Learned estimates of DFT results for possibly hypothetical materials (not first-principles results).

face-centered cubic rhodium, As at infinite dilution by ML-r2SCAN → solution energy relative to the elemental solute -0.21 eV
stack with a mixed oxide of beryllium (50%) and tantalum (50%) between amorphous SiO₂ and amorphous HfO₂ by ML-r2SCAN (remark: a learned potential made the glass; this method failed a lab check; the HfO2 is largely crystalline) → ΔVt 0.017 V
La2F4RhCu (Amm2) by ML-r2SCAN → unscreened plasma frequency 1.59 eV
monoclinic Pd₅Cu₇ (#12), (001) surface by ML-RPBE → H adsorption energy (RPBE) -0.28 eV
single-layer ZrSe₂ supported on Rh(111) by ML-r²SCAN+rVV10 → unrelaxed interfacial cleavage energy 1.57 J/m^2
AlCo/a-HfSiO₄ stack by ML-r2SCAN (remark: a learned potential made the glass) → work of separation with slabs frozen at the interface geometry 1.24 J/m^2
β-copper(I) thiocyanate (#186), chlorine incorporated on the sulfur sublattice by an ML model of the study of a defect (r²SCAN, against HSE06's band edges) (remark: further charges may be stable) → ΔE_f of the defect at midgap under optimal growth conditions for its formation 0.86 eV
orthorhombic Ce₃Ni₂Ge₇ (#65), (111) surface by ML-r2SCAN → surface formation energy 1.09 J/m^2
P63/mmc WS2(0001) on C2/c Ta2O5(110) by ML-r²SCAN+rVV10 with HSE06 band edges → VBO (film − the substrate) 1.48 eV
Sc2AlC (P63/mmc) by ML-r2SCAN → electrical resistivity at 300 K 37.5 μΩ-cm
tetragonal BeCdSn₂As₄ (#121) by ML-r2SCAN → formation enthalpy -0.20 eV/atom
Pd₂Si(101̄0)/AlSb(100) interface by ML-r²SCAN+rVV10 with HSE06 band edges (remark: this method failed a lab check) → Φ_Bn 1.12 eV
tetragonal germanium ditelluride (#122) by ML-HSE06 → ε_inf 10.0
Mn4VHgO11 (P21/m), at 300 K by ML-r²SCAN+U → lattice thermal conductivity κ_l in the absence of isotopic disorder 7.6 W m⁻¹ K⁻¹
monoclinic Ba₃Ru₂O₈ (#12), missing oxygen atom by ML-DD-RSH-CAM (remark: further charges may be stable) → donor level (+/0) above E_v 2.11 eV
orthorhombic Cs₄K₃Ge₂PbCl₁₃ (#64) by ML-r²SCAN+rVV10 → rigidity modulus 8.7 GPa
orthorhombic Cu₂PtRuO₅ (#65), (201) surface by ML-RPBE → H adsorption energy (RPBE) -0.78 eV
interface of La₀.₅Bi₀.₅ScO₃ with La₀.₅Y₀.₅ScO₃, pseudomorphic on KNbO₃(001) by an ML model of a dielectric-dependent hybrid + spin-orbit coupling (remark: this method failed a lab check) → CBO (second layer − the first layer) 1.60 eV
tetragonal Li₂Y₃CoC₃ (#131), carbon vacancy diffusion, path: the easiest by ML-r²SCAN on a learned potential's paths → migration barrier E_m 2.45 eV
C26H38N6S2 (P-1) by ML-r2SCAN → total (electronic + ionic) dielectric constant 3.99
Sn(100) coating on rutile-type SnO₂(110) by ML-r²SCAN+rVV10 (remark: this method failed a lab check) → work of separation (WoS) 1.21 J/m^2
Ta₃B₂(111)/BaHfN₂(001) interface by ML-r²SCAN+rVV10 with HSE06 band edges (remark: this method failed a lab check) → Φ_Bn 0.22 eV
tetragonal CePd₂Si₂ (#139) by ML-r2SCAN → bulk modulus K 129 GPa
cubic LiMgF₃ (#221), (210) surface by ML-r2SCAN → surface formation energy 0.68 J/m^2
rhombohedral Li₈HfO₆ (#148), diffusion of interstitial hafnium, ion charge: 2, path: the easiest by ML-r²SCAN on a learned potential's paths → migration barrier E_m 2.02 eV
amorphous (TiO₂)₀.₅₆(TeO₂)₀.₄₄ by ML-r²SCAN+rVV10 (remark: a learned potential made the glass) → mass per unit volume 4.68 g/cm³
trigonal Na₃LaAs₂ (#164) by ML-r2SCAN → rigidity modulus 27.8 GPa
Sn3Bi12Te7Se14 (P3) by ML-r²SCAN+rVV10 (remark: without LO-TO splitting) → maximum zone-center phonon frequency (no LO-TO splitting) 177 cm^-1
NaCl(100) on a ThNiSn(100) substrate by ML-r²SCAN+rVV10 (remark: this method failed a lab check) → work of interfacial separation 0.55 J/m^2
amorphous (Al₂O₃)₀.₂₈₇(ZrO₂)₀.₅₂₉(La₂O₃)₀.₁₈₄ by ML-r2SCAN (remark: a learned potential made the glass) → low-frequency dielectric constant 18.4
ScRh₃(111)/Ag₂ZnSiO₄(010) interface by ML-r²SCAN+rVV10 with HSE06 band edges (remark: this method failed a lab check) → Φ_Bn 0.16 eV
Ru₃W/a-Al₂O₃ stack by ML-r2SCAN (remark: a learned potential made the glass; this method failed a lab check) → EWF 4.43 eV